Estimated by a model fitted to DFT

3C-SiC (F-43m), nearest-neighbor pair of interstitial nickel and a beryllium atom at an interstitial site by ML-predicted HSE06 => binding energy (positive if they attract) (Be_i(+2) + Ni_i(0) → Be_i–Ni_i(+2)) 0.47 eV